Surrogate-model predictions

{"formula": "orthorhombic Ru2Si(010)/hexagonal TiB2(0001)", "xc": "surrogate r2SCAN+rVV10", "W_sep [J/m2]": 6.04}
{"formula": "bcc Mo(110)/orthorhombic Sc2Se3(001)", "xc": "surrogate r2SCAN+rVV10", "remark": "this method failed a lab check: work of separation", "W_sep [J/m2]": 1.84}